Estimates from a network trained on simulations:

[ML-r2SCAN+rVV10] Sc₂BaSb₂ (I4/mmm), (101) surface plane: work function = 3.04 eV
[an ML model of a learned potential] amorphous As31Ge15Se54: density = 4.17 g/cm³
[ML-DFT (r2SCAN)] α-Ga₂O₃ (0001) covered by YCo₅: interface energy = -2.10 J/m²
[ML-r2SCAN with HSE06 band edges] β-Ga₂O₃ (2̄01) covered by VPd₂ (remark: this method failed a lab check): electron barrier = 0.12 eV
[ML-DD-RSH-CAM] Mo₂ZnO₇ (P2₁), Li atom occupying a Zn lattice site (remark: further charges may be stable): transition level above valence band (0/-1) = 2.74 eV
[ML-r2SCAN+rVV10 with HSE06 band edges] rhombohedral Sr₂NI (0001)/cubic BaO (100): valence offset (film less substrate) = -1.56 eV
[ML-r2SCAN+rVV10 with HSE06 band edges] cubic TaN (100)/cubic antiperovskite Ca₃PN (100) (remark: this method failed a lab check): electron barrier = 0.94 eV
[ML-DFT (r2SCAN)] diamond (111) covered by ZrAg: interface energy = 2.34 J/m²
[ML-r2SCAN with HSE06 band edges] Si₄TeSe₃O₁₇ (C2/m), N atom occupying an O lattice site, at the allowed chemical potentials that minimize its formation energy (remark: further charges may be stable): formation energy with Fermi level in mid gap = 3.90 eV
[ML-r2SCAN+rVV10 with HSE06 band edges] tetragonal CaO₂ (001)/cubic NaCl (100), lattice match 2: valence offset (film less substrate) = 1.23 eV
[an ML model of a dielectric-dependent hybrid with spin–orbit coupling] β-AlInₓGa₁₋ₓO₃ (x = 0.25)/β-Ga₂O₃ on β-Al₁.₅Ga₀.₅O₃(2̄01) (remark: this method failed a lab check): electron barrier from the first layer into the second = -0.60 eV
[ML-r2SCAN with HSE06's shift] amorphous Al78B12Zn7Ca3 oxide (remark: a learned potential made the glass; this method failed a lab check): predicted Tauc gap = 5.25 eV
[ML-r2SCAN+rVV10] Sr₅Sb₃ (P6₃/mcm): shear modulus = 24.0 GPa
[ML-hybrid DFT (HSE06)] PaBa₂Na₃S₆ (Pm): predicted band gap = 3.10 eV
[ML-DFT (r2SCAN)] Ga₄Mg₇Sr₃ (Immm), (101) surface plane: work function = 3.00 eV
[ML-DFT (r2SCAN)] RhFrO₃ (P6₃/mmc): energy of formation = -1.12 eV per atom
[ML-DFT (r2SCAN)] Ca₃V on an amorphous HfO₂ substrate, with 2 interfacial O atoms per nm² (remark: a learned potential made the glass; this method failed a lab check): effective work function = 3.29 eV
[ML-r2SCAN+rVV10 with HSE06 band edges] monoclinic CuAl (112̄)/orthorhombic TiP₂S₆ (110) (remark: this method failed a lab check): electron barrier = 0.48 eV
[ML-r2SCAN+rVV10] bilayer of ZrVTe₄ (remark: this method failed a lab check): work of separation = 0.354 J/m²
[ML-r2SCAN+U] Li2MnGeO4 (Pmn21), neutral O vacancy, O-rich: defect formation energy = 4.37 eV
[ML-DFT (r2SCAN)] Cd₃Te₂Se (Cc): energy of formation = -0.62 eV per atom
[ML-r2SCAN+U+rVV10] MnK₄Br₆ (Pm): hole mass = 8.0 m_e
[ML-DFT (r2SCAN)] Co3Ni4 (I4/mmm): shear modulus = 107 GPa
[ML-DFT (r2SCAN)] CdLa₃NaO₆ (R3̄c): shear modulus = 50 GPa